Read every value below as a machine-learned estimate of what the stated method would give, not as a calculation or measurement. Some random noise has been added.

Within ML-predicted r2SCAN, the dopant segregation energy for an extra chromium atom between lattice sites at an interface site in the ZrSi2/Si (110) stack (remark: an idealized interface) comes to -1.9 eV.
Within the ML-predicted r2SCAN approximation, the segregation energy (best interface site versus semiconductor bulk, negative values favour pile-up) for sulfur at a site normally held by Si at the Y0.8Sr0.2O1.4/Si (001) interface (remark: an idealized interface; a learned potential made the glass) takes the value -0.5 eV.
With the ML-predicted r2SCAN functional, the best-site segregation energy (interface minus semiconductor interior) for a substitutional bismuth atom at the HfSi2/Ge (110) interface (remark: an idealized interface) works out to -1.53 eV.
In ML-predicted r2SCAN, the segregation energy (negative when the best interface site is more stable than a site inside the semiconductor) associated with aluminum at a site normally held by Ge at the boundary between Ge (001) and a film of Sn (remark: an idealized interface) is -0.50 eV.
For a single carbon atom replacing Si at the interface between Pb (fcc) and SiGe (110) (remark: an idealized interface), we find the ML-predicted r2SCAN interface segregation energy to be -0.47 eV.
Note on a single oxygen interstitial at the buried interface of TiAl2-covered Si (111) (remark: an idealized interface): interfacial dopant segregation energy with ML-predicted r2SCAN is -0.1 eV.
If ML-predicted r2SCAN is used for an extra boron atom between lattice sites at the boundary between Si (110) and a film of LaSn3 (relaxed from COD 5910073) (remark: an idealized interface), the resulting best-site segregation energy is -3.70 eV.
Q: What is the ML-predicted r2SCAN bulk-to-interface segregation energy for the platinum interstitial where Tm meets SiGe (110) (remark: an idealized interface)? A: about -2.49 eV.
In this work, the segregation energy (negative when the best interface site is more stable than a site inside the semiconductor) for substitutional bismuth where Mo3Ge (A15) meets Si (111) (remark: an idealized interface) at the ML-predicted r2SCAN level is -0.6 eV.
As for a substitutional arsenic atom at the interface that Si (001) forms with ErLaO3 (remark: an idealized interface; a learned potential made the glass), the interface segregation energy (lowest-energy interface site minus semiconductor bulk site) with ML-predicted r2SCAN comes out at -0.81 eV.
When the molybdenum interstitial at the interface of YIn3 on Si (110) (remark: an idealized interface) is treated with ML-predicted r2SCAN, the energy of segregation (dopant at the optimal interface site minus dopant in the semiconductor) is about -1.5 eV.
Modelling an extra palladium atom between lattice sites in the interfacial region of V3Ir (relaxed from COD 1523683)/Ge (001) (remark: an idealized interface) with ML-predicted r2SCAN, one finds that the segregation energy is -2.4 eV.
ML-predicted r2SCAN segregation energy (final minus initial energy as the dopant leaves the semiconductor interior for the best interface site) for an interstitial titanium atom placed at the Ti2Cu3-on-Si (110) interface (remark: an idealized interface): -1.67 eV.
The ML-predicted r2SCAN number for the segregation energy of gallium on a host lattice site at the interface between CoSi2 and SiGe (110) (remark: an idealized interface) is about -0.4 eV.
Entry for nitrogen on the Si sublattice at the Si (001) face beneath a layer of HfTiO4 (remark: an idealized interface; a learned potential made the glass): ML-predicted r2SCAN segregation energy (best interface site versus semiconductor bulk, negative values favour pile-up) = about -2.09 eV.
For the ScNi2Ga/Si (111) heterointerface hosting the iron interstitial (remark: an idealized interface), the best-site segregation energy (interface minus semiconductor interior) at the ML-predicted r2SCAN level of theory is -3.00 eV.
